Zr2PtAu2Zn in No. 38, (011) face / ML-LDA / surface energy 1.8 J/m2
Zr2CSe2 in P-3m1, (0001) surface / ML-r²SCAN+D4 / surface energy 0.1 J/m2
La6CuIrAu in P21/c / ML-r²SCAN / plasma frequency 1.8 eV
amorphous Co–Si–B (61 at.% Co, 28 at.% Si and 11 at.% B) / ML-r²SCAN (remark: a learned potential made the glass; the modulus is about 15% above a fully relaxed glass's) / Young's modulus 190 GPa
AgZnAlS3 in No. 143 / ML-r²SCAN / estimated band gap 2.2 eV
LaSc7SnGe7Te2 in No. 62, (121) face / ML-r²SCAN / surface energy 0.8 J/m2
Ag2ZnGeTe4 in No. 121, neutral V_Te, Te-rich growth conditions / ML-r²SCAN+rVV10 / formation energy 1.6 eV
AgRe2N4 in No. 121, (001) face / ML-r²SCAN / surface energy 0.8 J/m2